About these data: all values are estimated by a machine-learned model of the named method and are neither calculated nor measured. Some random noise has been added.

The short answer is that the ML-HSE E_bind (energy cost of separating the pair) for neutral defects for C on O's site next to interstitial W in Cu2O (Pn-3m) is 2.8 eV.
The value we adopt for the ML-HSE association energy (energy released on pairing, with all species neutral) of substitutional bismuth on the S site in the first coordination shell of rhenium at a site normally held by W in single-layer WS₂ is 1.24 eV.
The E_bind for neutral pair from neutral constituents (positive means attraction) for the complex formed by a Zn substitutional on B and a Re substitutional on B in zinc-blende BN, according to ML-HSE, is about 1.0 eV.
Our ML-HSE estimate of the binding energy (positive if they attract) (between neutral defects) for an interstitial fluorine atom complexed with an interstitial cobalt atom (F_i–Co_i) in C-type Y2O3 is 3.59 eV.
With the ML-HSE functional, the Eb (neutral defects, energy released on pairing) for Si_{O}–Al_{Ti} in anatase (TiO2) works out to 0.7 eV.
In this work, the E_bind for neutral pair from neutral constituents (positive means attraction) for a defect pair of the Li interstitial and the Ta interstitial (Li_{i}–Ta_{i}) in cubic Sc2O3 at the ML-HSE level is -0.3 eV.
This section concerns the complex formed by zirconium on the cadmium site and a ruthenium interstitial defect in cubic CdTe, whose binding energy of the complex for neutral pair from neutral constituents (> 0 is attractive) in ML-HSE is about 2.4 eV.
The ML-HSE prediction for the binding energy of the complex (neutral defects, energy cost of separating the pair) of an O atom occupying a F lattice site adjacent to the B interstitial (O_F–B_i) in cubic CaF2 (Fm-3m, #225) is 8.5 eV.
ML-HSE predicts the E_bind (neutral defects, positive if bound) for the Ge_Cu-S_O complex in cuprite (Cu2O) to be -0.2 eV.
According to ML-HSE, the E_bind (isolated defects minus complex) for neutral pair from neutral constituents for W(Zr)-Cl(O) in baddeleyite (zirconia) equals 3.4 eV.
We report the ML-HSE association energy (positive = bound) for neutral defects for N(i)–Pt(i) in hexagonal La2O3 (P-3m1) as 3.7 eV.
Q: What is the ML-HSE binding energy Eb (energy cost of separating the pair) for neutral pair from neutral constituents for the Ta_Hf-v_Si complex in zircon-type HfSiO4? A: 3.8 eV.
What does ML-HSE give for the pair binding energy (> 0 is attractive) for neutral defects of a complex of substitutional As on the Se site and substitutional As on the Se site in zincblende ZnSe? 0.3 eV.
For Si substituting for Ga complexed with a H interstitial defect in CuAu-I ordered InGaAs2 (P-4m2, atomically ordered alloy), ML-HSE gives the binding energy E_b (neutral pair from neutral constituents, energy released on pairing) as 0.5 eV.
Property: complex binding energy (neutral defects, positive = bound); system: a chlorine–selenium defect pair (Cl_{O}–Se_{O}) in anatase titanium dioxide (I4_1/amd, #141); ML-HSE value: 0.58 eV.
The table lists the ML-HSE association energy (isolated defects minus complex) for neutral defects for interstitial Nb next to interstitial Ni in monoclinic ZrO2 (P21/c) as -0.1 eV.
In ML-HSE, the binding energy (positive if they attract) (between neutral defects) associated with an interstitial sulfur atom next to an interstitial nickel atom in tetragonal GeO₂ is 2.6 eV.
